| compound | symmetry | method | result |
|---|---|---|---|
| orthorhombic La2RhIrAl | #44 | ML-r2SCAN | Θ_D 195 K |
| tetragonal FrNaTe | #129 | ML-HSE06 | predicted minimum direct band gap with spin-orbit coupling 2.34 eV |
| monoclinic Cu2MnTi2O8 | #5 | ML-r2SCAN+U | gap to the next-higher conduction band in the same spin channel 0.09 eV |
| rhombohedral Cs6MgF12 | #148 | ML-r2SCAN | electron mass parallel to the c-axis 16.9 m0 |
| hexagonal Ti4VSnN4 | #194 | ML-r2SCAN | ratio of bulk to shear moduli (K/G) 1.60 |
| hexagonal Rb2Co3F10 | #187 | ML-r2SCAN | spin polarization at the Fermi level -80 % |
| InCl2F | Immm | ML-r2SCAN + spin-orbit coupling | linear-in-k valence-band spin-splitting parameter 0.0000 eV Å |
| trigonal BaCa2As2 | #164 | ML-r2SCAN | volumetric mass density 3.73 g cm⁻³ |
| AlIrS | I-42d | ML-r2SCAN + spin-orbit coupling | E_g (r2SCAN+SOC) 0.41 eV |
| tetragonal RhWO4 | #115 | ML-r2SCAN+U | electron effective mass in the ab plane 1.26 m0 |
| ZnSeO3 | Pnma | ML-HSE06 | predicted min. direct gap 5.43 eV |
| rhombohedral ZrAu2Pt | #166 | ML-r2SCAN | smallest principal plasma frequency 3.98 eV |